Estimates for ideal, clean interfaces

cubic LiTl(110)/orthorhombic FeSe2(001) interface by surrogate r2SCAN+rVV10 (remark: this method failed a lab check: work of separation) => separation work 1.3 J m-2
Ir(001) deposited on Mo2N(001) by surrogate r2SCAN+rVV10 (remark: this method has passed no lab check, and failed one on pairs that react) => ideal work of separation (W_sep) 4.57 J m-2
cubic PdAs2(100)/cubic YB6(110) interface by surrogate r2SCAN+rVV10 => separation work 1.8 J m-2
tetragonal Ba2Nb5O9(001)/orthorhombic PtSi(011) interface by surrogate r2SCAN+rVV10 => separation work 1.53 J m-2
cubic HfRu(110)/tetragonal NbGa3(101) interface by surrogate r2SCAN+rVV10 => separation work 3.78 J m-2
trigonal IrGe4(10-11)/cubic LaMg2(100) interface by surrogate r2SCAN+rVV10 => separation work 2.6 J m-2
cubic Au(111)/rhombohedral B13C2(0001) interface by surrogate r2SCAN+rVV10 => separation work 2.64 J m-2
tetragonal CoPt(001)/rhombohedral RbErO2(0001) interface by surrogate r2SCAN+rVV10 (remark: this method failed a lab check: work of separation) => separation work 0.52 J m-2
hexagonal TiB2(10-12)/cubic Cr(110) interface by surrogate r2SCAN+rVV10 => separation work 5.15 J m-2
tetragonal Pr2O2Te(101)/orthorhombic GeS(100) interface by surrogate r2SCAN+rVV10 => separation work 0.46 J m-2
cubic YPt2(100)/W(110) [Im-3m] interface by surrogate r2SCAN+rVV10 => separation work 4.18 J m-2
tetragonal AlInP2(001) [zincblende (100)]/cubic SrTiO3(110) interface by surrogate r2SCAN+rVV10 => separation work 0.78 J m-2
rhombohedral LaCuO3(11-20)/orthorhombic BaNb2O6(010) interface by surrogate r2SCAN+rVV10 (remark: this method failed a lab check: work of separation) => separation work 1.42 J m-2
tetragonal Cu2ZnGeSe4(001)/cubic NaH(100) interface by surrogate r2SCAN+rVV10 => separation work 0.79 J m-2
cubic Co2MnGe(110)/cubic TmIn3(110) interface by surrogate r2SCAN+rVV10 => separation work 2.46 J m-2
cubic Ti3AlC(110)/cubic HoTe(100) interface by surrogate r2SCAN+rVV10 => separation work 2.28 J m-2
cubic CdF2(110)/tetragonal SnO2(100) interface by surrogate r2SCAN+rVV10 => separation work 1.26 J m-2
C2/m Ni3Sn4(001) on P63/mmc Pt2B(10-10) by surrogate r2SCAN+rVV10 => separation work 2.49 J m-2
Be(0001) deposited on NaTaO3(001) by surrogate r2SCAN+rVV10 (remark: this method failed a lab check: a work of adhesion's change between two substrates) => ideal work of separation (W_sep) 0.88 J m-2
orthorhombic V2C(010)/cubic Rb2Te(111) interface by surrogate r2SCAN+rVV10 (remark: this method failed a lab check: work of separation) => separation work 0.97 J m-2
I-4 Zr3Te(110) on R-3m NaHoS2(10-14) by surrogate r2SCAN+rVV10 (remark: this method failed a lab check: work of separation) => separation work 1.68 J m-2
tetragonal Nb4O5(201)/rhombohedral CdCl2(0001) interface by surrogate r2SCAN+rVV10 (remark: this method failed a lab check: work of separation) => separation work 0.46 J m-2
Ir(001) on Ti5Si3(10−10) (Mn5Si3 structure) by surrogate r2SCAN+rVV10 (remark: this method has passed no lab check, and failed one on pairs that react) => ideal work of separation (W_sep) 5.72 J m-2
cubic Si(111)/cubic LaN(100) interface by surrogate r2SCAN+rVV10 => separation work 1.59 J m-2